# Neural-network predictions for possibly hypothetical materials (not calculations)

We ran ML-HSE06 hybrid DFT on cubic Ni1 O6 Ra2 Ru1 [No. 225] and found that its estimated band gap is 0.33 eV.